Predictions of a model fitted to DFT for known or invented materials:

| formula | space group | method | ε_∞ |
|---|---|---|---|
| orthorhombic potassium silver iodide K₂AgI₃ | Pnma | ML-HSE06 | 3.38 |